{"compound": "CaZnTi3O8", "space_group": "R-3m", "method": "ML-r2SCAN+U shifted to the HSE06 gap", "direct contribution to the absorption coefficient at 589 nm [per μm]": 0.0}
{"compound": "tetragonal BiHo5Sn2", "space_group": "I4/mcm, No. 140", "method": "ML-r2SCAN meta-GGA", "average elastic wave velocity vm [km/s]": 2.12}
{"compound": "cubic BaCa2In2LaSc2", "space_group": "F-43m, No. 216", "method": "ML-r2SCAN meta-GGA", "plasmonic quality factor −ε1/ε2 at 633 nm": 0.16}
{"compound": "SrCaO2", "space_group": "P4/mmm", "method": "ML-r2SCAN meta-GGA", "vib. free energy (600 K) [meV atom⁻¹]": -96}
{"compound": "MgHg", "space_group": "Pm-3m", "method": "ML-r2SCAN meta-GGA", "lowest plasmon energy [eV]": 8.6}
{"compound": "hexagonal Cu6N5Pd4Pt5", "space_group": "P-62m, No. 189", "method": "ML-r2SCAN meta-GGA", "imaginary part of the interband dielectric function at 1 eV": 33.7}
{"compound": "orthorhombic CsCuSe4Sm2", "space_group": "Cmcm, No. 63", "method": "ML-r2SCAN+rVV10 and r2SCAN", "electron polaron effective mass [m_e]": 0.84}
{"compound": "monoclinic Br8Li2Pb3", "space_group": "C2/m, No. 12", "method": "ML-r2SCAN shifted to the HSE06 gap + spin-orbit coupling", "Abbe no.": 11.7}
{"compound": "HfMnPt6", "space_group": "P4/mmm", "method": "ML-r2SCAN meta-GGA", "spin polarization P at the Fermi energy [%]": 8}
{"compound": "monoclinic AsLuO3", "space_group": "P21/c, No. 14", "system": "for T = 300 K", "method": "ML-r2SCAN+rVV10", "percentage of lattice thermal conductivity from wave-like tunnelling": 6.0}
{"compound": "melt-quenched amorphous Ta0.5Nb0.27La0.23O2.27", "method": "ML-r2SCAN with HSE06's shift", "remark": "a learned potential made the glass; this method failed a lab check", "index of refraction at 633 nm": 2.092}
{"compound": "tetragonal Rh2Sc2Sn", "space_group": "P4/mbm, No. 127", "method": "ML-r2SCAN meta-GGA", "imaginary relative permittivity (2nk) at 633 nm": 18.8}
{"compound": "tetragonal BiGa2Zr", "space_group": "P4/mmm, No. 123", "method": "ML-r2SCAN meta-GGA", "unscreened intraband plasma energy [eV]": 6.41}
{"compound": "tetragonal I2RbTl", "space_group": "P4/mmm, No. 123", "method": "ML-r2SCAN+rVV10", "me* (∥ ab) [m_e]": 0.32}
{"compound": "Y3AlGe", "space_group": "Cmcm", "method": "ML-r2SCAN meta-GGA", "imaginary part of the interband dielectric function at 1.25 eV": 23.6}
{"compound": "rhombohedral Eu2O7W2", "space_group": "R-3m, No. 166", "method": "ML-r2SCAN+U", "relative change in magnetic moment per unit volumetric strain, (dM/M)/(dV/V)": 0.08}
{"compound": "orthorhombic As2CuMn4O11", "space_group": "Pna21, No. 33", "method": "ML-r2SCAN+U", "longitudinal elastic wave velocity (vl) [km/s]": 5.88}
{"compound": "orthorhombic Cu2VZn10", "space_group": "Fmmm, No. 69", "method": "ML-r2SCAN meta-GGA", "reflectance at a wavelength of 650 nm [%]": 60.7}
{"compound": "BiZnIr", "space_group": "P-62m", "method": "ML-r2SCAN meta-GGA", "remark": "probably metallic, and in good metals electrons carry most of the heat", "κL,min [W/(m·K)]": 0.492}
{"compound": "triclinic Bi4In4O5Se11", "space_group": "P-1, No. 2", "method": "ML-r2SCAN+rVV10 and r2SCAN", "binding energy E_pol of a hole polaron [meV]": 47}
{"compound": "C16Li16NO2W", "space_group": "P-1", "method": "ML-r2SCAN+rVV10", "energy offset between the first and second valence bands [eV]": 0.522}
{"compound": "orthorhombic Sb3Sc4Se", "space_group": "Cmmm, No. 65", "method": "ML-r2SCAN+rVV10", "reflectance at a wavelength of 550 nm [%]": 40.1}
{"compound": "tetragonal AsNi5Ti", "space_group": "P4/mmm, No. 123", "method": "ML-r2SCAN meta-GGA", "DOS at EF [per eV per atom]": 0.558}
{"compound": "tetragonal Al4Au3La2Pt", "space_group": "P-4m2, No. 115", "method": "ML-r2SCAN+rVV10", "total density of states (TDOS) at EF [per eV per atom]": 0.546}
{"compound": "trigonal Cu3S3Y", "space_group": "P-31m, No. 162", "method": "ML-DD-r2SCANH with spin-orbit coupling", "lowest direct band-to-band transition energy minus band gap in DD-r2SCANH [eV]": 0.375}
{"compound": "monoclinic CoPPa2Pd3S6", "space_group": "C2/c, No. 15", "method": "ML-r2SCAN meta-GGA", "vib. free energy (298 K) [meV atom⁻¹]": -14}
{"compound": "Fe15Si3Ni3Ir2Rh6", "space_group": "I4/mmm", "method": "ML-r2SCAN meta-GGA", "λ × ρ0 [×10⁻¹⁶ Ω m²]": 14.5}
{"compound": "tetragonal As2BaTc2", "space_group": "I4/mmm, No. 139", "method": "ML-r2SCAN meta-GGA", "imaginary part of the interband dielectric function at 3 eV": 11.4}
{"compound": "monoclinic SbScSe3", "space_group": "P21/m, No. 11", "system": "Sc-site Co", "method": "ML-r2SCAN+rVV10 with HSE06 band edges", "remark": "further charges may be stable", "(0/−) acceptor level below the conduction band [eV]": 0.98}
{"compound": "orthorhombic beryllium molybdate", "space_group": "Cmcm, No. 63", "method": "ML-r2SCAN meta-GGA", "cV(298 K) [J/(g K)]": 0.583}
{"compound": "cubic Pt2V", "space_group": "Fd-3m, No. 227", "method": "ML-DFT (PBEsol)", "cell volume per atom [A^3/atom]": 14.3}
{"compound": "Y2Pt6GaMn", "space_group": "C2/m", "method": "ML-r2SCAN meta-GGA", "imaginary part of the interband dielectric function at 1.25 eV": 28.4}